Formula & Space group & Functional & Remark & Predicted lowest direct bandgap [eV] \\
\hline
Ba2YF7 & C2/c & ML-r2SCAN & - & 7.8 \\
Na2WV2S6 & C2/m & ML-HSE06 & - & 1.2 \\
Ba$_2$CdCl$_6$ & C2/m & ML-HSE06 & - & 5.5 \\
CaPtO3 & P63mc & ML-r2SCAN & - & 2.5 \\
CrGeRbS$_4$ & Pm & ML-r2SCAN & - & 1.7 \\
Br$_{15}$Cs$_2$LaNb$_6$O$_3$ & P$\bar{3}$1c & ML-r2SCAN+rVV10 & - & 1.2 \\
CGa$_2$S & Pna2$_1$ & ML-HSE06 & - & 2.9 \\
PrBO$_3$ (praseodymium orthoborate) & P$\bar{1}$ & ML-GW (G₀W₀@r2SCAN) & 4f levels left out & 7.9 \\
SnTe$_2$ (tin ditelluride) & Cc & ML-HSE06 & - & 1.1 \\
InGa2As3 & Imm2 & ML-r2SCAN+rVV10 & - & 0.6 \\
AlBr$_6$Ru & Cm & ML-r2SCAN+U+rVV10 & - & 0.6 \\
Ba7CaNi4O12 & P-3m1 & ML-PBE0 & - & 4.1 \\
Ge5(AsO4)3F & P63/m & ML-HSE06 & - & 4.8 \\
LiGeO(PO4) & Pnma & ML-GW (G₀W₀@r2SCAN) & - & 7.3 \\
Ba$_3$Ca$_4$ClF$_{12}$I & P2$_1$ & ML-r2SCAN & - & 5.3 \\
EuF$_5$Rb$_2$ & C2/m & ML-HSE06 & - & 5.1 \\
Ca4SeO3 & P4/mmm & ML-r2SCAN & - & 3.1 \\
RbFeSbF6 & C2 & ML-HSE06 & - & 3.8 \\
CaBe3O4 & Pmn21 & ML-r2SCAN & - & 5.9 \\
Al$_2$Ba$_3$O$_8$Zr & P$\bar{3}$m1 & ML-r2SCAN & - & 4.4 \\
AsLi$_{20}$P$_7$Se$_{32}$Zn$_2$ & Pmna & ML-r2SCAN & - & 1.5 \\
SiPtS3 & P21/c & ML-r2SCAN+rVV10 & - & 1.9 \\
PCl$_5$ (phosphorus(V) chloride) & P4/n & ML-r2SCAN+rVV10 & - & 2.5 \\
Ge$_4$Mn$_2$O$_{14}$Sr$_3$ & C2 & ML-HSE06 & - & 3.3 \\